Estimates from a network trained on simulations for possibly hypothetical materials (not calculations):

compound & space group & functional & remark & result \\
\hline
GaAs$_{1-x}$P$_{x}$ (x = 0.4375)/In$_{0.25}$Al$_{0.75}$As$_{0.5}$P$_{0.5}$ heterojunction on AlAs$_{0.5}$P$_{0.5}$(001) & - & ML-HSE06 with spin–orbit coupling & this method failed a lab check & conduction band offset of In$_{0.25}$Al$_{0.75}$As$_{0.5}$P$_{0.5}$ with respect to GaAs$_{0.5625}$P$_{0.4375}$ -0.4 eV \\
YH$_{2}$ on top of Si(110) & - & ML-r2SCAN with HSE06 band edges & this method failed a lab check & φ$_{Bn}$ 0.3 eV \\
C32H28BaN4O8 & P-1 & ML-r2SCAN+rVV10 & - & ΔE$_{f}$ -0.3 eV/atom \\
Ir(001) deposited on YF$_{3}$(001) & - & ML-r2SCAN+rVV10 & this method failed a lab check & work of separation W$_{sep}$ 0.8 J/m² \\